| compound | space group | system | theory | remark | result |
|---|---|---|---|---|---|
| tetragonal Ta2B(101)/4H SiC(11-20) | - | - | ML-r2SCAN+rVV10 with HSE06 band edges | this method failed a lab check | electron barrier 1.44 eV |
| rhombohedral K2SrCr2O8 | R-3m, rhombohedral | - | ML-hybrid DFT (HSE06) | - | electronic permittivity 3.01 |
| ζ-Fe2N-type W2C | - | - | ML-DFT (PBEsol) | - | phonon-limited resistivity at 300 K 32.0 μΩ cm |
| NpZn8NiAg8 | I4/mmm | (301) surface | an ML model of the study of adsorption in HSE06+D4 (starting from r2SCAN's structures) | - | adsorption energy of H by HSE06+D4 -0.49 eV |